| Crystal | Functional | Remark | Effective work function [eV] |
|---|---|---|---|
| TiY on amorphous HfSiO4 | ML-r2SCAN | a learned potential made the glass; this method failed a lab check | 3.68 |
| Ca3Mg/HfO2 interface | ML-r2SCAN | a learned potential made the glass; this method failed a lab check | 3.23 |
| Mg3Fe/Al2O3 interface | ML-r2SCAN | a learned potential made the glass; this method failed a lab check | 3.35 |
| NiLa on amorphous ZrO2 | ML-r2SCAN | a learned potential made the glass; this method failed a lab check | 3.57 |
| crystalline W3MoC4/SiO2 interface | ML-r2SCAN | a learned potential made the glass; this method failed a lab check | 4.28 |
| crystalline MoOsC2/Al2O3 interface | ML-r2SCAN | a learned potential made the glass; this method failed a lab check | 4.40 |
| Nb3Ba/HfO2 interface | ML-r2SCAN | a learned potential made the glass; this method failed a lab check | 3.27 |
| MoIr/Al2O3 interface, interfacial oxygen 7 nm⁻² | ML-r2SCAN | a learned potential made the glass; this method failed a lab check | 5.69 |